ML-r²SCAN+rVV10 gives C6H13BeNO9 [P21] an elastic constant C11 of 45 GPa.